Machine-learning estimates for known or invented materials

an ML model of a learned potential gives a-Ge24Sb20Se56 a ρ of 4.80 g/cm^3.